Ag2Al3 [#83] was studied in ML-r2SCAN+rVV10, where its bulk modulus equals 104 GPa.
Pt2CoIr [#225] was studied in ML-r2SCAN, where its bulk modulus equals 269 GPa.
Within ML-r2SCAN+rVV10, NaZn2AlS4 [#31] is found to have a bulk modulus of 63 GPa.
Within ML-r2SCAN, TiSRuAl [#216] is found to have a bulk modulus of 160 GPa.
Within ML-r2SCAN, Sr4Al6O13 [#148] is found to have a bulk modulus of 88 GPa.
Within ML-r2SCAN, Zr2In6Zn3Si2 [P4/mmm] is found to have a bulk modulus of 79 GPa.
K2Ca4Si8O21 [#2] was studied in ML-r2SCAN, where its bulk modulus equals 69 GPa.
Within ML-r2SCAN, Ca3Ba2Sr2 [#65] is found to have a bulk modulus of 11.8 GPa.
Within ML-r2SCAN, Y5Ge2Zn [#57] is found to have a bulk modulus of 65 GPa.
Zn3Gd2O6 [#167] was studied in ML-r2SCAN, where its bulk modulus equals 124 GPa.
HgCdSeS [#24] was studied in ML-r2SCAN, where its bulk modulus equals 54 GPa.
Within ML-r2SCAN, AgSr2BO4 [#31] is found to have a bulk modulus of 94 GPa.